Task: estimate the ML-DFT (r2SCAN) result for the (11-20) surface of Pr12BiAs9Se2 (P3m1).
Answer: vacuum work function 3.3 eV

Task: estimate the ML-r2SCAN+rVV10 result for Bi₂SrAs₂O₉ (No. 36).
Answer: modulus of elasticity in shear 48 GPa

Q: What does ML-r2SCAN+rVV10 with HSE06 band edges give for hexagonal AlN(101̄0) covered by hexagonal MoS₂(0001)?
A: The VBM of the film relative to the substrate is 1.0 eV.

Task: estimate the ML-DFT (r2SCAN) result for the (111̄) surface plane of In₅Si₄Sb₅ (No. 13).
Answer: meta-GGA (r2SCAN) adsorption energy for *C 3.5 eV

Task: estimate the ML-DFT (r2SCAN) result for HfTeF6 (R-3).
Answer: electronic contribution to the dielectric constant 2.7

Task: estimate the ML-RPBE result for the (122) surface plane of Sr₄Cu₂Se₇ (No. 38).
Answer: O adsorption energy (RPBE) 0.9 eV

Task: estimate the ML-hybrid DFT (HSE06) result for RbGeNi₄O₈ (No. 50).
Answer: estimated E_gap 1.6 eV

Q: What does ML-hybrid DFT (HSE06) give for an iodine dopant on a selenium site (I_{Se}) in PbSe (No. 225) (remark: further charges may be stable)?
A: The (1+/0) level relative to the valence band maximum is 0.7 eV.

Q: What does ML-DFT (r2SCAN) give for amorphous Co64B20Nb11Hf5 (remark: a learned potential made the glass)?
A: The formation energy relative to the pure elements is -0.1 eV/atom.

Q: What does ML-r2SCAN with HSE06 band edges give for Se vacancy in Co2Sn3Se3 (R-3) (remark: further charges may be stable)?
A: The (0/1-) level relative to the valence band maximum is 0.7 eV.

Q: What does ML-DD-RSH-CAM give for a nickel dopant on a titanium site (Ni_{Ti}) in BaTi₂O₅ (No. 62) (remark: further charges may be stable)?
A: The (0/1-) level relative to the valence band maximum is 2.2 eV.

Q: What does ML-hybrid DFT (HSE06) give for Ta₂RuB₂ (No. 127)?
A: The estimated E_gap is 0.0 eV.

Task: estimate the ML-DFT (r2SCAN) result for amorphous Ba₀.₆₂Mg₀.₃₈O (remark: a learned potential made the glass).
Answer: static dielectric constant 16

Q: What does ML-HSE06 with spin–orbit coupling give for the interface of AlAs₀.₁₈₇₅P₀.₁₈₇₅Sb₀.₆₂₅ with In₀.₄₃₇₅Al₀.₄₃₇₅Ga₀.₁₂₅As, (001) orientation, at the in-plane lattice constant of InP (remark: this method failed a lab check)?
A: The CBM of the second layer relative to the first layer is -0.4 eV.

Task: estimate the ML model of a dielectric-dependent hybrid with spin–orbit coupling result for the interface of β-AlGaO₃ with β-In₀.₅Al₀.₅GaO₃, (2̄01) orientation, at the in-plane lattice constant of β-Ga₂O₃ (remark: this method failed a lab check).
Answer: CBM of the second layer relative to the first layer -0.7 eV

Task: estimate the ML-r2SCAN with HSE06's shift result for amorphous Nb₀.₂₇Ag₀.₁₄Te₀.₂₅Se₀.₃₄ (remark: a learned potential made the glass; this method failed a lab check).
Answer: estimated Eg (Tauc) 1.2 eV